Calculated results with some random noise added

HfZrO4 (Pc), nearest-neighbour configuration of a single N atom replacing O and a vacancy on the O sublattice, an ordered alloy by approximate HSE06 (remark: a level of N_O–v_O may be missing) => association energy for N_O(-1) + v_O(+1) → N_O–v_O(0) 0.16 eV
silicon, Ga on Si's site next to interstitial Cu by approximate HSE06 => binding energy associated with Ga_Si(-1) + Cu_i(+1) → Ga_Si–Cu_i(0) 0.78 eV
θ-Al2O3, Hf on Al's site next to a vacancy of O by approximate HSE06 => fixed-charge binding energy for Hf_Al(+1) + v_O(0) → Hf_Al–v_O(+1) 0.07 eV
ZrO2, Hf interstitial carrying total charge +4, monoclinic by approximate r2SCAN => long-range migration barrier (along [1 0 0]) 1.9 eV